| Compound | Functional | Result |
|---|---|---|
| InP (100) on a Tl2PtCl6 (100) substrate | ML-r2SCAN+rVV10 with HSE06 band edges | valence-band offset (InP minus Tl2PtCl6) 1.92 eV |
| trigonal La2O3 (0001) on a Ba2HfS4 (001) substrate | ML-r2SCAN+rVV10 with HSE06 band edges | valence-band offset (La2O3 minus Ba2HfS4) -1.10 eV |
| hexagonal CdS (10-10) on an As2Se3 (010) substrate | ML-r2SCAN+rVV10 with HSE06 band edges | valence-band offset (CdS minus As2Se3) -0.52 eV |
| Sr3P2O8 (0001) on a RbBr (110) substrate | ML-r2SCAN+rVV10 with HSE06 band edges | valence-band offset (Sr3P2O8 minus RbBr) 0.15 eV |